A fitted model's guesses for possibly hypothetical materials (not simulated directly):

When monoclinic TaON(100) with a hexagonal MnBi(10-10) overlayer is calculated with ML-r²SCAN+rVV10 (remark: this method failed a lab check), the work of separation is 0.74 J/m².
When Sc2Mn3Ga10Ir5 in Cmme, #67 is calculated with ML-DFT (r2SCAN), the plasma frequency is 1.94 eV.
When Zr5Mo6(11-1) in C2/m, #12 is calculated with ML-DFT (LDA), the surface energy is 2.54 J/m².
When ErAs18Sb5Se36 in Pm, #6 is calculated with ML-r²SCAN+rVV10, the shear modulus is 14.2 GPa.